Values estimated by a neural network for possibly hypothetical materials

Crystal & Space group & Functional & max. coupling kt² [%] \\
\hline
monoclinic Mg$_{14}$In$_{17}$Cu$_3$Se$_{37}$S$_4$ & Pc & ML-r2SCAN+rVV10 and r2SCAN & 1.19 \\